Estimates, from a fitted model

# ML-estimated fundamental band gap [electronvolts]
In1 K1 Se3 2.01
Ba3 S1 Si1 0.71
Ta1.76Nb0.24O3 0.47
Pr1 S3 Tb1 2.20
O₀.₂₉S₀.₇₁ 2.80
BaBi6Te10 0.21
PAg5O4 2.00
Li₂Mg₀.₀₃SnCd₀.₉₇Se₄ 2.05
K12AlSb3As2 1.05
Cs₂SnI₀.₇Br₅.₃ 2.28
P-3m1 Ba0.6Sr0.4Cd2P2 1.36
AlFe4S0.48Se7.52 0.48
Li₁.₈₄Na₀.₁₆MnSn₃S₈ 1.40
Cd1 Cr2 O3 S1 2.15
B₀.₈₅N₀.₁₅ 2.49
CdIn2SnS5 1.77